# Properties predicted by machine learning for real and hypothetical materials (not simulated directly)

Compound & Functional & Remark & Electron barrier [eV] \\
\hline
CaGe₂/β-Ga₂O₃(100) interface & ML-r²SCAN with HSE06 band edges & this method failed a lab check & 0.18 \\
PtAl₂/Ge(001) interface & ML-r²SCAN with HSE06 band edges & this method failed a lab check & 0.65 \\
RuO₂/6H-SiC(000-1) interface & ML-r²SCAN with HSE06 band edges & this method failed a lab check & 1.77 \\
BaSi6 on Si(111), with segregated Al & ML-r²SCAN with HSE06 band edges & this method failed a lab check & 0.73 \\